None of the values below was calculated or measured; each is a machine-learned estimate of what the named method would yield. Some random noise has been added.

We report the ML-estimated HSE06 defect-defect binding energy for a defect pair in silicon with interstitial O next to Fe on the Si sublattice (remark: all defects neutral) as 0.2 eV.
Next is a single C interstitial trapped by a single InV defect in Ge (Fd-3m), where ML-estimated HSE06 puts the incremental binding energy (separate cluster and interstitial minus the combined complex, all neutral) at about 4.13 eV.
As for one B atom in place of a host Ge atom adjacent to the Cu-on-Ge substitution in SiGe, the neutral complex binding energy with ML-estimated HSE06 comes out at about 0.3 eV.
System: the nearest-neighbour configuration of the V_Al defect and a single Re atom replacing Al in rhombohedral LaAlO3 (remark: all defects neutral); functional: ML-estimated HSE06; defect-pair binding energy: 2.2 eV.
According to ML-estimated r2SCAN, the segregation energy per dopant atom for an interstitial Sc atom where Ga meets Si(001) (remark: an idealized interface) equals -2.7 eV.
Next is a single Zr interstitial at the Si(001) face beneath a layer of Hf5Ge3 (remark: an idealized interface), where ML-estimated r2SCAN puts the segregation energy (dopant energy at the best interface site minus that inside the semiconductor) at about -3.70 eV.
We consider one Al atom in place of a host Ge atom next to Cd substituting for Ge in SiGe, ordered as zinc blende (the real alloy is random) (remark: all defects neutral), for which the ML-estimated HSE06 binding energy is 0.8 eV.
For the binding energy (neutral pair relative to its separate neutral parts, positive if bound) for the Ru interstitial directly beside one Cu atom in an interstitial position in silicon, the ML-estimated HSE06 value is 0.7 eV.
